Calculated results with some random noise added

4H-SiC [P63mc], Sc_Si-V_Si pair by approximate HSE06 (remark: Sc_Si–v_Si(-1) can rearrange into a lower defect; Sc_Si–v_Si can rearrange into a lower defect; v_Si can rearrange into a lower defect) -> binding energy for Sc_Si⁻ + V_Si⁰ ⇌ (Sc_Si–V_Si)⁻ (energy cost of separating the pair) 0.11 eV
wurtzite AlN [P63mc], B on Al's site next to Ca on Al's site by approximate HSE06 -> binding energy for B_Al⁺ + Ca_Al⁰ ⇌ (B_Al–Ca_Al)⁺ (energy cost of separating the pair) 0.8 eV
ferroelectric orthorhombic HfO2, Mg_Hf-Si_Hf pair by approximate HSE06 (remark: some electrons of Mg_Hf–Si_Hf(-4) may be the host's own; Mg_Hf–Si_Hf(-4) may not be converged) -> E(4−/3−) - E_VBM 5.85 eV
rutile SnO2, helium interstitial migration, net charge 0 by approximate HSE06 -> ΔEm ([0 0 1] direction) 0.32 eV
InGaZnO4 [P2/m], F_O-Li_Zn pair, an ordered alloy by approximate HSE06 -> binding energy for F_O⁺ + Li_Zn⁻ ⇌ (F_O–Li_Zn)⁰ (energy cost of separating the pair) 0.52 eV
α-Al2O3, La_Al-Y_Al pair by approximate HSE06 -> binding energy for neutral pair from neutral constituents (energy cost of separating the pair) 0.15 eV
GaN, Li_Ga-Sn_Ga pair by approximate HSE06 -> E(0/+) - E_VBM 0.15 eV
beta-Ga2O3 [C2/m], Ti on Ga's site next to Zr on Ga's site by approximate HSE06 -> E(+/2+) - E_VBM 2.92 eV
ZnTe [F-43m], Cl on Te's site next to Cl on Te's site by approximate HSE06 (remark: the host may rearrange around Cl_Te–Cl_Te(0); the host may rearrange around Cl_Te–Cl_Te(-2)) -> E_CBM - E(2−/0) -0.05 eV
alpha-quartz GeO2 [P3121], Al_Ge-N_O pair by approximate HSE06 -> binding energy for Fermi level at the conduction band minimum (energy cost of separating the pair) -1.05 eV
h-BN [P63/mmc], N_B-V_B pair by approximate HSE06 -> E_CBM - E(−/0) 1.97 eV
ZnO, phosphorus interstitial migration, net charge +5 by approximate HSE06 (remark: r2SCAN's barrier changed by +0.45 eV from the smaller supercell to the larger, so it may not be converged in the cell's size; In r2SCAN another form that isn't compact lies up to 0.2 eV below the one that the barrier counts from) -> 3D migration barrier 2.6 eV